Learned estimates of DFT results for known or invented materials.

When CaSnVF6 (P-31c) is calculated with ML-HSE, the refractive index is 1.595.
When orthorhombic Ca4BiNSe (Cmcm) is calculated with ML-r2SCAN and r2SCAN+rVV10, the refractive index is 2.71.